ML-DFT (r2SCAN) predicts that Ag₂Cu(NO₃)₄ (P-1) (remark: without LO-TO splitting) has a highest zone-center phonon of 1500 cm⁻¹.

ML-hybrid DFT (HSE06) predicts that ordered Rb₁.₅Na₀.₅ThS₃ (C2/m) has a predicted band gap of 3.78 eV.

ML-DFT (r2SCAN) predicts that Ir₃Pd in contact with amorphous Al₂O₃ (remark: a learned potential made the glass; this method failed a lab check) has an effective work function of 4.94 eV.

ML-r2SCAN+rVV10 with HSE06 band edges gives the Fm-3m NaBr(100)/Pnma CaTiO₃(010) heterointerface, lattice match 4 a valence offset (film less substrate) of 0.84 eV.

ML-DFT (r2SCAN) predicts that PdCu₆ (R-3m) has a formation energy of -0.03 eV per atom.

ML-DFT (r2SCAN) gives SrB₂O₄ (strontium metaborate) (Pmna) a static dielectric constant of 6.7.

ML-r2SCAN, over all directions predicts that BiAlTe₃ (Ama2) has an electron effective mass of 0.36 electron masses.

ML-DFT (r2SCAN) predicts that Al₂TaRhB₃ (Cmcm) has a predicted band gap of 0.00 eV.

ML-r2SCAN+rVV10 with HSE06 band edges predicts that the KCl(001)–Ni(001) interface has an electron barrier of 2.34 eV.

ML-r2SCAN with HSE06 band edges gives a Si interstitial in SiO₂ (silica) (P3₁21) (at the defect's most favorable μ limit) (remark: further charges may be stable) a formation energy with Fermi level in mid gap of 4.88 eV.

ML-r2SCAN+rVV10 predicts that the (0001) face of Cs₂Y₂SiSn₂Br₁₆ (P312) has a surface energy of 0.12 J/m².

ML-r2SCAN+rVV10 predicts that NaCd₂GaTe₄ (I-42m) has a mean lattice thermal conductivity with one isotope of each element at 300 K by the Boltzmann equation in r2SCAN of 1.35 W/(m K).

ML-r2SCAN with HSE06 band edges gives N on O's site in AlTiO3 (P-31m) (in the growth that favours it most) (remark: further charges may be stable) a formation energy with Fermi level in mid gap of 1.16 eV.

ML-r2SCAN+U predicts that Fr₄LiYNp₂O₄F₁₂ (P1) has a formation energy of -3.34 eV per atom.

ML-r2SCAN+rVV10 predicts that R-3m Sr₃V₂O₈(01-12) deposited on P4₂/mnm SnO₂(100) (remark: this method failed a lab check) has a work of separation of 1.22 J/m².

ML-DFT (r2SCAN) predicts that the (121) surface of AgPtInO4 (Imma) (from the bulk band edges) has an ionization energy of 5.54 eV.